Surrogate-model predictions

compound, method, remark, work of separation [J/m²]
manganese titanate (0001) deposited on gadolinium aluminate (110), ML-estimated r2SCAN+rVV10, -, 2.02
BaMg2P2 (0001) deposited on sodium phosphide (0001), ML-estimated r2SCAN+rVV10, -, 0.66
Ba2ZnBi2 (010) deposited on boron (01-12), ML-estimated r2SCAN+rVV10, -, 1.41
I4/mmm TiGa3(112) on Ia-3 Ho2O3(100), ML-estimated r2SCAN+rVV10, this method failed a lab check: work of separation, 1.16
gadolinium vanadate (100) deposited on lutetium niobate (22-1), ML-estimated r2SCAN+rVV10, -, 1.33
barium nickelate (11-20) deposited on cadmium metaarsenate (10-10), ML-estimated r2SCAN+rVV10, -, 1.19
Pm-3m LaPd3(100) on Pnnm NiSb2(010), ML-estimated r2SCAN+rVV10, -, 2.5
P6/mmm Li3N(10-10) on I4/mmm CsAuCl3(001), ML-estimated r2SCAN+rVV10, -, 0.61